Rough figures, taken from calculations and perturbed at random

A nearest-neighbor pair of interstitial H and Cl on the O site in monoclinic ZrO2 was studied in approximate HSE06, where its equilibrium binding energy at the conduction band's bottom equals 0.48 eV. Within approximate HSE06, the Ca_Ga-Ca_Ga complex in wurtzite GaN (P63mc) is found to have a binding energy, neutral complex from neutral partners of 0.03 eV. Mo on W's site next to a vacancy of W in bulk 2H-WS2 was studied in approximate HSE06, where its binding energy for Mo_W(0) + v_W(-2) → Mo_W–v_W(-2) equals -0.21 eV. Within approximate HSE06, the C-on-Al substitution in the first coordination shell of Hf on the Al sublattice in α-Al2O3 (R-3c) (remark: C_Al–Hf_Al(-3) has rearranged away from the named sites; the host may rearrange around C_Al–Hf_Al(-3); the host may rearrange around C_Al(-3)) is found to have a defect-pair binding energy for C_Al(-3) + Hf_Al(0) → C_Al–Hf_Al(-3) of 3.3 eV.